Estimated by a model fitted to DFT

We ran ML-predicted HSE on the Fe-Ga pair (Fe_i–Ga_Al) in zinc-blende aluminum arsenide and found that its binding energy (positive if they attract) (Fermi level at mid-gap) is 0.08 eV.